Estimated by a model fitted to DFT

ML-predicted r2SCAN+rVV10 gives Ag(111) on AlN(10−10) (wurtzite structure) (remark: this method failed its lab check) a work of separation of 1.52 J/m2.
ML-predicted r2SCAN+rVV10 predicts that IrGe$_4$(10-10) grown on Sb$_2$Te$_3$(0001) (remark: this method failed a lab check: work of separation) has a work of separation of 0.73 J/m2.